Machine-learning estimates for real and hypothetical materials (not first-principles results).

Calculations on Sc3Al5Tc2 (R-3m, #166) with ML-r2SCAN meta-GGA yield a bulk resistivity × electron mean free path of 21.4 ×10⁻¹⁶ Ω m².